Estimated by a model fitted to DFT

When Cl_O-F_i in α-aluminum(III) oxide is calculated with estimated HSE06 (remark: shallow levels aren't counted), the transition level above valence band (+1/0) is 1.4 eV.